Task: estimate the ML-RPBE result for the LaAg₂Zn₄(105) surface (I4/mmm).
Answer: adsorption energy of Cl by RPBE -1.9 eV

Task: estimate the ML-r2SCAN meta-GGA result for Ca₂LaLiF₈ (P2₁/c).
Answer: shear modulus 33 GPa

Q: What does ML-r2SCAN meta-GGA give for the HfZrPd₄(100) surface (P4/mmm)?
A: The surface energy is 2.0 J/m2.

Task: estimate the ML-r2SCAN meta-GGA result for a neutral Mn vacancy (Vac_Mn) in CuMnVS₄ (P4̄3m) (at the Mn-rich extreme).
Answer: defect formation energy 3.4 eV

Task: estimate the ML-r2SCAN meta-GGA result for Li₃TlGa₂Se₃O₁₅ (P2₁2₁2₁).
Answer: static permittivity 10

Q: What does an ML model of a learned potential give for amorphous Ge94Al6 oxynitride with 15% N?
A: The density is 3.5 g/cm³.

Q: What does ML-r2SCAN, with HSE06's ε∞ give for LaCrGeO₅ (C2/c)?
A: The static permittivity is 15.

Task: estimate the ML-r2SCAN meta-GGA result for NdAuGeO₅ (Pbam).
Answer: bulk modulus 154 GPa